Estimated by a model fitted to DFT

Formula & Theory & Remark & Result \\
\hline
I4/mmm In(101) on Cmcm CaTi2O4(001) & ML-r2SCAN+rVV10 & - & ideal work of separation (W$_{sep}$) 1.23 J m-2 \\
ZrC(100) (Fm$\bar{3}$m) on top of TiSi$_2$(010) (Fddd) & ML-r2SCAN+rVV10 & - & ideal work of separation (W$_{sep}$) 2.26 J m-2 \\
FePt(001) (P4/mmm) on top of Ti$_2$GaC(0001) (P6$_3$/mmc) & ML-r2SCAN+rVV10 & - & ideal work of separation (W$_{sep}$) 5.32 J m-2 \\
Sn(110) (I4$_1$/amd) on top of Ru(10$\bar{1}$1) (P6$_3$/mmc) & ML-r2SCAN+rVV10 & - & ideal work of separation (W$_{sep}$) 3.24 J m-2 \\
ZrO$_2$(111) (Fm$\bar{3}$m) on top of LiO(0001) (P6$_3$/mmc) & ML-r2SCAN+rVV10 & - & ideal work of separation (W$_{sep}$) 0.72 J m-2 \\
GeS(100) (Pnma) on top of RbNdSe$_2$(10$\bar{1}$4) (R$\bar{3}$m) & ML-r2SCAN+rVV10 & - & ideal work of separation (W$_{sep}$) 0.43 J m-2 \\
ZnS(110) (F$\bar{4}$3m) on top of NdAlO$_3$(10$\bar{1}$4) (R$\bar{3}$c) & ML-r2SCAN+rVV10 & - & ideal work of separation (W$_{sep}$) 0.89 J m-2 \\
Mo$_3$Te$_4$(01$\bar{1}$2) (R$\bar{3}$) on top of ScTaO$_4$(110) (P2/c) & ML-r2SCAN+rVV10 & this method failed a lab check: work of separation & ideal work of separation (W$_{sep}$) 0.55 J m-2 \\
Mo(110) on MgF2(100) (rutile structure) & ML-r2SCAN+rVV10 & this method failed a lab check: a work of adhesion's change between two substrates & separation work 0.62 J m-2 \\
Im-3m Ra(110) on R-3m HgIn(11-20) & ML-r2SCAN+rVV10 & - & ideal work of separation (W$_{sep}$) 1.44 J m-2 \\
Co$_2$MnSn(111) (Fm$\bar{3}$m) on top of B(10$\bar{1}$1) (R$\bar{3}$m) & ML-r2SCAN+rVV10 & this method failed a lab check: work of separation & ideal work of separation (W$_{sep}$) 4.25 J m-2 \\
film of Co(0001) on SiO$_2$(100) (rutile structure) & ML-r2SCAN+rVV10 & this method failed a lab check: a work of adhesion's change between two substrates & separation work 0.64 J m-2 \\
AlB$_2$(0001) (P6/mmm) on top of Cs(110) (Im$\bar{3}$m) & ML-r2SCAN+rVV10 & - & ideal work of separation (W$_{sep}$) 1.2 J m-2 \\
Fd-3m Ge(110) on Fm-3m LuN(100) & ML-r2SCAN+rVV10 & - & ideal work of separation (W$_{sep}$) 0.97 J m-2 \\
NbGa$_3$(112) (I4/mmm) on top of Pt(100) (Fm$\bar{3}$m) & ML-r2SCAN+rVV10 & - & ideal work of separation (W$_{sep}$) 4.34 J m-2 \\
Ta(110) (Im$\bar{3}$m) on top of NbAs$_2$(20$\bar{1}$) (C2/m) & ML-r2SCAN+rVV10 & - & ideal work of separation (W$_{sep}$) 4.69 J m-2 \\
C2/m CuAl(001) on I4mm Pb2ZrTiO6(110) [perovskite (100)] & ML-r2SCAN+rVV10 & this method failed a lab check: work of separation & ideal work of separation (W$_{sep}$) 2.03 J m-2 \\
Ta$_6$S(10$\bar{1}$) (C2/c) on top of CsAuCl$_3$(112) (I4/mmm) & ML-r2SCAN+rVV10 & this method failed a lab check: work of separation & ideal work of separation (W$_{sep}$) 2.4 J m-2 \\
Ag(001) on Ni2Si(210) (Co2Si structure) & ML-r2SCAN+rVV10 & this method has passed no lab check, and failed one on pairs that react & separation work 2.39 J m-2 \\
Ru(10$\bar{1}$0) (P6$_3$/mmc) on top of Co$_2$FeAl(100) (Fm$\bar{3}$m) & ML-r2SCAN+rVV10 & - & ideal work of separation (W$_{sep}$) 4.96 J m-2 \\
Zr$_2$Ni(101) (I4/mcm) on top of Mg(10$\bar{1}$0) (P6$_3$/mmc) & ML-r2SCAN+rVV10 & - & ideal work of separation (W$_{sep}$) 2.2 J m-2 \\
TiTe$_2$(0001) (P$\bar{3}$m1) on top of TlAgTe(001) (Pnma) & ML-r2SCAN+rVV10 & this method failed a lab check: work of separation & ideal work of separation (W$_{sep}$) 0.27 J m-2 \\
Mo$_2$C(010) (Pbcn) on top of MgCl$_2$(0001) (P$\bar{3}$m1) & ML-r2SCAN+rVV10 & this method failed a lab check: work of separation & ideal work of separation (W$_{sep}$) 0.45 J m-2 \\
La(110) (Fm$\bar{3}$m) on top of TiB$_2$(10$\bar{1}$2) (P6/mmm) & ML-r2SCAN+rVV10 & - & ideal work of separation (W$_{sep}$) 3.3 J m-2 \\